Predictions of a model fitted to DFT for possibly hypothetical materials

Mg (0001)/Nb2O5 (111) interface | ML-r2SCAN+rVV10 with HSE06 band edges | electron barrier: 0.26 eV
RuAl (110)/AlF3 (10−10) interface | ML-r2SCAN+rVV10 with HSE06 band edges | electron barrier: 2.58 eV
Pb (111)/ZnGa2O4 (001) interface | ML-r2SCAN+rVV10 with HSE06 band edges | electron barrier: 0.74 eV
RuAl (110)/SrO (001) interface | ML-r2SCAN+rVV10 with HSE06 band edges | electron barrier: 2.09 eV
Co (0001)/LiF (001) interface | ML-r2SCAN+rVV10 with HSE06 band edges | electron barrier: 6.43 eV
In(101) on GeO2(0001) (quartz structure) | ML-r2SCAN+rVV10 with HSE06 band edges | electron barrier: 0.19 eV
Cu3Au (111)/layered boron nitride-structured BN (0001) interface | ML-r2SCAN+rVV10 with HSE06 band edges | electron barrier: 3.53 eV
Ga (010)/YPO4 (100) interface | ML-r2SCAN+rVV10 with HSE06 band edges | electron barrier: 3.48 eV
Sb(0001) on LaScO3(100) (orthorhombic perovskite structure) | ML-r2SCAN+rVV10 with HSE06 band edges | electron barrier: 3.17 eV
Be (0001)/BeAl2O4 (100) interface | ML-r2SCAN+rVV10 with HSE06 band edges | electron barrier: 4.92 eV
CuAu (101)/β-silicon nitride-structured Si3N4 (10−10) interface | ML-r2SCAN+rVV10 with HSE06 band edges | electron barrier: 3.92 eV
Ta (110)/YAlO3 (001) interface | ML-r2SCAN+rVV10 with HSE06 band edges | electron barrier: 2.88 eV
Co (0001)/tetragonal zirconia-structured HfO2 (101) interface | ML-r2SCAN+rVV10 with HSE06 band edges | electron barrier: 2.47 eV
TiAl(101) on HfO2(111) (baddeleyite structure) | ML-r2SCAN+rVV10 with HSE06 band edges | electron barrier: 1.38 eV
Nb (110)/ScN (001) interface | ML-r2SCAN+rVV10 with HSE06 band edges | electron barrier: -0.43 eV
Al (111)/SnO (001) interface | ML-r2SCAN+rVV10 with HSE06 band edges | electron barrier: -0.28 eV
Al (001)/Ca-terminated CaSnO3 (010) interface | ML-r2SCAN+rVV10 with HSE06 band edges | electron barrier: -0.08 eV
Rh (111)/Na2O (110) interface | ML-r2SCAN+rVV10 with HSE06 band edges | electron barrier: 1.14 eV
Nb (110)/corundum-structured In2O3 (01−12) interface | ML-r2SCAN+rVV10 with HSE06 band edges | electron barrier: -0.65 eV
Os (0001)/rutile-structured TiO2 (101) interface | ML-r2SCAN+rVV10 with HSE06 band edges | electron barrier: 0.82 eV
CuPd(110) on CdF2(110) (fluorite structure) | ML-r2SCAN+rVV10 with HSE06 band edges | electron barrier: 1.09 eV
Fe (110)/SrO-terminated SrTiO3 (001) interface | ML-r2SCAN+rVV10 with HSE06 band edges | electron barrier: 0.27 eV
Pb (111)/Ta3N5 (011) interface | ML-r2SCAN+rVV10 with HSE06 band edges | electron barrier: 0.00 eV
In (101)/LiCl (110) interface | ML-r2SCAN+rVV10 with HSE06 band edges | electron barrier: 3.70 eV